Surrogate-model predictions

ML-HSE06 run on wurtzite gallium nitride in P63mc, titanium hopping between interstitial positions, q = +1 finished: migration barrier = 1.89 eV
ML-predicted HSE06 run on β-silicon carbide, germanium-for-silicon substitution adjacent to an oxygen-for-carbon substitution (remark: shallow levels aren't counted) finished: (1+/0) level relative to the valence band maximum = 2.15 eV